| formula | symmetry | method | remark | estimated band gap E_g [eV] |
|---|---|---|---|---|
| Na4Mg2Sn6B9N9O10S6 | P-6m2 | ML-HSE06 | - | 2.30 |
| SnGeF₆ | Fm3̄m, No. 225 | ML-HSE06 | - | 5.02 |
| InRh₄Ru₂Pt₂ | P4̄3m, No. 215 | ML-HSE06 | - | 0.00 |
| TlCoBiCl₆ | C2, No. 5 | ML-HSE06 | - | 3.75 |
| NaI·2H₂O | P1̄, No. 2 | ML-HSE06 | - | 5.01 |
| HoCr₃Ag₃O₁₂ | P1̄, No. 2 | ML-HSE06 | 4f levels left out | 2.51 |
| Ca₂Ru₃O₈ | C2/m, No. 12 | ML-HSE06 | - | 1.83 |
| MgBNS | R3m | an ML model of an optimally tuned hybrid with spin-orbit coupling | - | 4.35 |